{"formula": "interface of LaScO3 with BaSnO3 grown on K0.5Ag0.5TaO3(001)", "xc": "an ML model of a dielectric-dependent hybrid with spin–orbit coupling", "remark": "this method failed a lab check", "hole barrier from the first layer into the second [eV]": 0.7}